ML-r2SCAN predicts that a (105)-oriented surface of Ti<sub>2</sub>Co (I4/mmm, no. 139) has a surface energy per unit area of 2.33 J/m2.